Approximate values from a learned model for materials that may not exist (not simulated directly):

With ML-r²SCAN+rVV10, we obtain for a neutral As-site vacancy in Zn2Si2As3P [C2] (As-rich) an E_f of 3.13 eV.

Calculations on a neutral O vacancy in Pb2MnMoO6 [Ibca] (O-rich) with ML-r²SCAN+U yield an E_f of 3.47 eV.

Calculations on a neutral N-site vacancy in Zn2Ni2Pt7N18 [P-3m1] (N-rich) with ML-r2SCAN yield an E_f of 0.19 eV.

With ML-r2SCAN, we obtain for a neutral N vacancy in In3AlN4 [Cm] (N-rich) an E_f of 0.69 eV.

Calculations on a neutral N-site vacancy in Zr5Mg3N8 [Im-3m] (N-rich) with ML-r2SCAN yield an E_f of 3.79 eV.

Calculations on a neutral Gd vacancy in TlGdSe2 [P63/mmc] (Gd-rich) with ML-r²SCAN+rVV10 yield an E_f of 6.92 eV.

Calculations on a neutral Ir-site vacancy in IrSn2 [P6_222] (Ir-rich) with ML-r2SCAN yield an E_f of 1.31 eV.

Calculations on a neutral Mo-site vacancy in double perovskite Ca2FeMoO6 (Mo-rich) with ML-r2SCAN yield an E_f of 5.21 eV.

With ML-r2SCAN, we obtain for a neutral Hf-site vacancy in Hf7Pt8GaGe8 [P2_1/m] (Hf-rich) an E_f of 3.16 eV.

Calculations on a neutral Cu-site vacancy in CuPtTe4 [P2/m] (Cu-rich) with ML-r2SCAN yield an E_f of 0.61 eV.

Calculations on a neutral Te-site vacancy in LuScTe3 [R3m] (Te-rich) with ML-HSE06+D3 yield an E_f of 3.53 eV.

Calculations on a neutral Y vacancy in SrY2O4 [Pnma] (Y-rich) with ML-r2SCAN yield an E_f of 13.36 eV.

With ML-r²SCAN+rVV10, we obtain for a neutral Pa-site vacancy in Rb2PaI4Br2 [C2/m] (Pa-rich) an E_f of 4.84 eV.

Calculations on a neutral Zn-site vacancy in CaZn2O3 [Cc] (Zn-rich) with ML-r2SCAN yield an E_f of 5.82 eV.

With ML-r2SCAN, we obtain for a neutral Y-site vacancy in Y11In3Hf4 [Fm-3m] (Y-rich) an E_f of 1.09 eV.

Calculations on a neutral O-site vacancy in Mg2NiTa2O8 [C2/c] (O-rich) with ML-r2SCAN yield an E_f of 6.08 eV.